Output of a DFT surrogate (not calculations).

ML-r2SCAN+rVV10 run on S₆SbTa₃ [Amm2] finished: estimated band gap = 0.00 eV